- VO2(OH)·H2O (space group Pc), H on V's site, in the growth that favours it most: ML-r2SCAN with HSE06 band edges (remark: further charges may be stable) formation energy with Fermi level in mid gap 3.63 eV
- hexagonal Sr$_{4}$Nb$_{2}$O$_{9}$ (space group P6$_{3}$/m), lithium incorporated on the strontium sublattice, at the defect's most favorable μ limit: ML-r2SCAN with HSE06 band edges (remark: further charges may be stable) formation energy with Fermi level in mid gap 0.51 eV